Output of a DFT surrogate

a-Se–S (71 at.% Se and 29 at.% S) by ML-r2SCAN+D3 (remark: a learned potential made the glass) -> formation energy 0.1 eV atom⁻¹
Ni3BaCdO8 (space group #166) by ML-r2SCAN+U -> K_0 109 GPa
Fm-3m NaI(100) on P-3m1 ZrSe2(0001) by ML-r2SCAN+rVV10 (remark: this method failed a lab check) -> ideal work of separation 0.2 J/m2
SnNb4B2S (space group #187), (20-21)-oriented surface by ML-r2SCAN -> electron work function 3.9 eV
MgP2O6 (space group #15), point defect C_O by ML-HSE06 (remark: further charges may be stable) -> (+/0) donor level above the valence band 2.2 eV
delta-UO3 by ML-r2SCAN -> estimated band-gap energy 1.7 eV
Hf2NbIn (space group Cmcm) by ML-r2SCAN -> G-modulus 51 GPa
Os(0001)/1L-SnO by ML-r2SCAN+rVV10 with HSE06 band edges (remark: this method failed a lab check) -> Φ_Bn 1.7 eV